Surrogate-model predictions

## cubic V3Sb(100) deposited on tetragonal FePt(100)
ML-predicted r²SCAN+rVV10 results
interface separation energy: 4.51 J m⁻²

## mullite-type Bi2Al4O9(100) deposited on cubic ZnSe(110)
ML-predicted r²SCAN+rVV10 results
interface separation energy: 0.87 J m⁻²

## rhombohedral double perovskite Ba2BiSbO6(11-20) deposited on α-GaF3(10-14)
ML-predicted r²SCAN+rVV10 results
interface separation energy: 1.73 J m⁻²

## cubic PtAl(100) deposited on tetragonal TiAl3(001)
ML-predicted r²SCAN+rVV10 results
interface separation energy: 3.06 J m⁻²

## hexagonal Ho(10-10) deposited on orthorhombic Ba2ZnAs2(010)
ML-predicted r²SCAN+rVV10 results
remark: this method failed a lab check: work of separation
interface separation energy: 1.14 J m⁻²

## trigonal La2O2S(01-11) deposited on tetragonal Zr3GeO8(101)
ML-predicted r²SCAN+rVV10 results
interface separation energy: 1.07 J m⁻²

## cubic MgAg(110) deposited on cubic LaNi2(111)
ML-predicted r²SCAN+rVV10 results
interface separation energy: 2.1 J m⁻²

## orthorhombic YGe3(010) deposited on tetragonal SrWO4(101)
ML-predicted r²SCAN+rVV10 results
remark: this method failed a lab check: work of separation
interface separation energy: 0.95 J m⁻²

## face-centered cubic Pd(111) deposited on orthorhombic TiGe2(111)
ML-predicted r²SCAN+rVV10 results
interface separation energy: 3.5 J m⁻²

## NaCl-type ErAs(100) deposited on B2 HoHg(100)
ML-predicted r²SCAN+rVV10 results
interface separation energy: 2 J m⁻²

## P63/mmc CaIn2P2(0001) on I41/a ZrGeO4(001)
ML-predicted r²SCAN+rVV10 results
interface separation energy: 1.11 J m⁻²

## trigonal Ag2F(10-10) deposited on orthorhombic perovskite NaMgF3(001)
ML-predicted r²SCAN+rVV10 results
remark: this method failed a lab check: work of separation
interface separation energy: 0.91 J m⁻²